Surrogate-model predictions

1. zincblende InP (F-43m, cubic), interstitial vanadium complexed with fluorine substituting for phosphorus: ML-estimated HSE06 (remark: shallow levels aren't counted) (+/0) donor level above the valence band 1.18 eV
2. monoclinic ZrO2, Ga_Zr substitution paired with Sn in place of one Zr atom: ML-predicted HSE06 (remark: shallow levels aren't counted) transition level above valence band (0/-1) 0.8 eV
3. monoclinic HfO2, complex of a Ti atom occupying a Hf site and substitutional W on the Hf sublattice: ML-HSE06 (remark: shallow levels aren't counted) -1/-2 level, VBM-referenced 5.08 eV
4. rock-salt MgO, Zr_Mg-Na_i complex: ML-estimated HSE06 (remark: shallow levels aren't counted) transition level above valence band (+2/+1) 4.97 eV
5. wurtzite ZnO (P63mc), first-neighbour pair formed by the I-on-O substitution and one Nb atom in place of a host Zn atom: ML-HSE06 (remark: shallow levels aren't counted) +2/+1 charge-state transition energy above the VBM 2.48 eV
6. diamond cubic Si (Fd-3m), B_Si-Be_Si complex: ML-predicted HSE06 (remark: shallow levels aren't counted) energy of the -1/-2 transition above the valence band top 0.37 eV
7. 2H-WSe2 (P63/mmc), complex of a Mo_W substitution and zinc in place of one tungsten atom: ML-predicted HSE06 (remark: shallow levels aren't counted) transition level above valence band (-2/-3) 1.2 eV
8. zinc-blende SiGe (F-43m), C_Si substitution paired with a Na atom at an interstitial site, an ordered alloy: estimated HSE06 (remark: shallow levels aren't counted) transition level above valence band (+1/-1) 1.05 eV
9. wurtzite AlN, S on N's site next to interstitial K: ML-predicted HSE06 (remark: shallow levels aren't counted) ε(+1/0) referenced to the valence band edge 4.8 eV
10. Si2N2O (Cmc21), As on O's site next to C on N's site: surrogate HSE06 (remark: shallow levels aren't counted) transition level for -1/-2 relative to the VBM 3.66 eV
11. wurtzite GaN, F_N-C_i complex: surrogate HSE06 (remark: shallow levels aren't counted) ε(+4/+2) − E_V 0.1 eV
12. c-In2O3, N_O-Cl_i complex: estimated HSE06 (remark: shallow levels aren't counted) location of ε(+2/0) above the valence band edge 1.35 eV
13. Hf0.5Zr0.5O2 in hafnia's polar orthorhombic form, with Hf and Zr in alternate (001) planes, Cu-on-Hf substitution and one Si atom in place of a host O atom side by side: ML-predicted HSE06 (remark: shallow levels aren't counted) transition level above valence band (+1/-1) 3.53 eV
14. zinc-blende GaAs (F-43m), lithium in place of one gallium atom beside carbon at a gallium site: surrogate HSE06 (remark: shallow levels aren't counted) (0/-1) level measured from the valence band maximum 0.14 eV
15. α-Al2O3, Ga on Al's site next to Mo on Al's site: surrogate HSE06 (remark: shallow levels aren't counted) +1/0 level, VBM-referenced 4.39 eV
16. zinc-blende GaP, nearest-neighbor pair of an extra, interstitial H atom and an Al atom occupying a Ga site: ML-estimated HSE06 (remark: shallow levels aren't counted) thermodynamic charge transition level (+1/-1) from the valence band 1.22 eV
17. beta-Si3N4, vacancy left by a missing N atom adjacent to interstitial O: ML-HSE06 (remark: shallow levels aren't counted) -1/-3 thermodynamic level (from VBM) 4.81 eV
18. 3C-SiC, Ge on Si's site next to In on C's site: surrogate HSE06 (remark: shallow levels aren't counted) transition level for +2/+1 relative to the VBM 0.37 eV
19. wurtzite BeO, Mg_Be-N_O complex: ML-HSE06 (remark: shallow levels aren't counted) thermodynamic charge transition level (+3/+1) from the valence band 0.58 eV
20. diamond-cubic Ge, nearest-neighbour pair of an interstitial Na atom and Cl at an interstitial site: ML-estimated HSE06 (remark: shallow levels aren't counted) +1/0 level, VBM-referenced 0.6 eV
21. diamond, S on C's site next to interstitial Cl: ML-HSE06 (remark: shallow levels aren't counted) (0/-1) level measured from the valence band maximum 4.29 eV
22. zircon, ZrSiO4, substitutional Hf on the Si site next to the H interstitial: ML-predicted HSE06 (remark: shallow levels aren't counted) position of the +1/-1 level above the VBM 4.56 eV
23. α-quartz SiO2, Cd substituting for Si paired with Sr at a Si site: estimated HSE06 (remark: shallow levels aren't counted) +2/+1 thermodynamic level (from VBM) 0.39 eV
24. rutile GeO2 (P42/mnm), substitutional C on the O sublattice paired with a Cr interstitial: ML-predicted HSE06 (remark: shallow levels aren't counted) +7/+6 charge-state transition energy above the VBM 0.49 eV
25. zinc-blende AlAs (F-43m), Ba_Al-Te_As complex: ML-estimated HSE06 (remark: shallow levels aren't counted) location of ε(+2/+1) above the valence band edge 0.16 eV
26. rutile SnO2 (P42/mnm), 1NN complex of a single Hf atom replacing Sn with the P-on-O substitution: ML-HSE06 (remark: shallow levels aren't counted) transition level above valence band (+1/0) 2.12 eV
27. zircon-type HfSiO4, nearest-neighbour configuration of the Mo-on-Si substitution and a single P atom replacing O: estimated HSE06 (remark: shallow levels aren't counted) E(-2/-3) − E_VBM 6.86 eV
28. CaF2 (Fm-3m), one Al atom in place of a host Ca atom adjacent to Zn substituting for Ca: ML-HSE06 (remark: shallow levels aren't counted) transition level above valence band (+3/+2) 0.26 eV